NaPbB<sub>5</sub>O<sub>9</sub> (P2<sub>1</sub>/c, No. 14), Eu dopant on a Na site (Eu<sub>Na</sub>) / ML-DD-RSH-CAM (remark: further charges may be stable) / trap level E<sub>t</sub> − E<sub>v</sub> (0/+1) 6.3 eV
C<sub>11</sub>H<sub>17</sub>N<sub>3</sub>O<sub>3</sub> (Pc, No. 7), Te dopant on a H site (Te<sub>H</sub>) / ML-r2SCAN+rVV10 with HSE06 band edges (remark: further charges may be stable) / trap level E<sub>t</sub> − E<sub>v</sub> (0/+1) 2.0 eV
Ca<sub>2</sub>MnP<sub>2</sub> (Ibam, No. 72), Ti dopant on a Mn site (Ti<sub>Mn</sub>) / ML-DD-RSH-CAM (remark: further charges may be stable) / trap level E<sub>t</sub> − E<sub>v</sub> (0/+1) 1.4 eV
Si3N4 (P31c), C on N's site / ML-r2SCAN with HSE06 band edges (remark: further charges may be stable) / trap level E<sub>t</sub> − E<sub>v</sub> (0/+1) 1.3 eV
polonium(IV) oxide (Fm-3m, No. 225), Cl dopant on an O site (Cl<sub>O</sub>) / ML-r2SCAN with HSE06 band edges (remark: further charges may be stable) / trap level E<sub>t</sub> − E<sub>v</sub> (0/+1) 2.6 eV
pyrochlore lutetium stannate, Hf dopant on a Lu site (Hf<sub>Lu</sub>) / ML-r2SCAN with HSE06 band edges (remark: further charges may be stable) / trap level E<sub>t</sub> − E<sub>v</sub> (0/+1) 4.2 eV
AuSiNS (Pccn), As on Si's site / ML-DFT-HSE06 (remark: further charges may be stable) / trap level E<sub>t</sub> − E<sub>v</sub> (0/+1) 1.2 eV
InAlN2 (Pna21), Sn on In's site / ML-r2SCAN with HSE06 band edges (remark: further charges may be stable) / trap level E<sub>t</sub> − E<sub>v</sub> (0/+1) 2.7 eV
Cd3(PO4)2 (P21/c), Se on P's site / ML-r2SCAN with HSE06 band edges (remark: further charges may be stable) / trap level E<sub>t</sub> − E<sub>v</sub> (0/+1) 3.4 eV
Bi2OS2 (P4/nmm), F on S's site / ML-DFT-HSE06 (remark: further charges may be stable) / trap level E<sub>t</sub> − E<sub>v</sub> (0/+1) 1.3 eV
BaMg<sub>3</sub>TiN<sub>4</sub> (Cm, No. 8), Cd dopant on a Ba site (Cd<sub>Ba</sub>) / ML-DFT-HSE06 (remark: further charges may be stable) / trap level E<sub>t</sub> − E<sub>v</sub> (0/+1) 0.4 eV
ordered Mg<sub>0.8</sub>Cd<sub>0.2</sub>S (I-4m2, No. 119), In dopant on a Mg site (In<sub>Mg</sub>) / ML-r2SCAN with HSE06 band edges (remark: further charges may be stable) / trap level E<sub>t</sub> − E<sub>v</sub> (0/+1) 3.3 eV
Mg2TeSe (Cm), Al on Mg's site / ML-DFT-HSE06 (remark: further charges may be stable) / trap level E<sub>t</sub> − E<sub>v</sub> (0/+1) 2.8 eV
ordered In<sub>0.875</sub>Al<sub>0.125</sub>As (F-43m, No. 216), H in an interstitial position (H<sub>i</sub>) / ML-DD-RSH-CAM (remark: further charges may be stable) / trap level E<sub>t</sub> − E<sub>v</sub> (0/+1) 0.7 eV
Zn<sub>2</sub>Si<sub>2</sub>AsP<sub>3</sub> (C2, No. 5), Si vacancy (V<sub>Si</sub>) / ML-DFT-HSE06 (remark: further charges may be stable) / trap level E<sub>t</sub> − E<sub>v</sub> (0/+1) 0.7 eV
Ba<sub>3</sub>Si<sub>2</sub>As<sub>4</sub> (C2/c, No. 15), S dopant on an As site (S<sub>As</sub>) / ML-r2SCAN+rVV10 with HSE06 band edges (remark: further charges may be stable) / trap level E<sub>t</sub> − E<sub>v</sub> (0/+1) 1.3 eV
AgZnGaTe<sub>3</sub> (Cm, No. 8), Sr dopant on an Ag site (Sr<sub>Ag</sub>) / ML-r2SCAN+rVV10 with HSE06 band edges (remark: further charges may be stable) / trap level E<sub>t</sub> − E<sub>v</sub> (0/+1) 0.9 eV
AgCu2AsS4 (I-42m), Mg on Cu's site / ML-r2SCAN with HSE06 band edges (remark: further charges may be stable) / trap level E<sub>t</sub> − E<sub>v</sub> (0/+1) 1.2 eV
SrV2O6 (C2/m), O vacancy / ML-r2SCAN with HSE06 band edges (remark: further charges may be stable) / trap level E<sub>t</sub> − E<sub>v</sub> (0/+1) 3.7 eV
Ge<sub>3</sub>Y<sub>4</sub> (I-43d, No. 220), Ge-on-Y antisite defect (Ge<sub>Y</sub>) / ML-DFT-HSE06 (remark: further charges may be stable) / trap level E<sub>t</sub> − E<sub>v</sub> (0/+1) 0.2 eV
Ag<sub>2</sub>MgSnTe<sub>2</sub>S<sub>2</sub> (Fmm2, No. 42), H in an interstitial position (H<sub>i</sub>) / ML-DFT-HSE06 (remark: further charges may be stable) / trap level E<sub>t</sub> − E<sub>v</sub> (0/+1) 0.7 eV
K6Si2O7 (P21/c), N on O's site / ML-r2SCAN with HSE06 band edges (remark: further charges may be stable) / trap level E<sub>t</sub> − E<sub>v</sub> (0/+1) 0.7 eV
Ca2LaNbO6 (R3), F on O's site / ML-r2SCAN with HSE06 band edges (remark: further charges may be stable) / trap level E<sub>t</sub> − E<sub>v</sub> (0/+1) 4.4 eV
Pb<sub>2</sub>In<sub>2</sub>S<sub>5</sub> (Pc, No. 7), S-on-In antisite defect (S<sub>In</sub>) / ML-r2SCAN with HSE06 band edges (remark: further charges may be stable) / trap level E<sub>t</sub> − E<sub>v</sub> (0/+1) 0.7 eV